Estimates for ideal, clean interfaces

Compound & Method & Remark & Ideal work of separation [J m-2] \\
\hline
Pnma Ni2Si(001) on Cmc21 Zn2PN3(100) & ML-estimated r²SCAN+rVV10 & this method failed a lab check: work of separation & 1.84 \\
hexagonal AlB$_{2}$(0001) deposited on cubic InAs(111)A & ML-estimated r²SCAN+rVV10 & this method failed a lab check: work of separation & 0.99 \\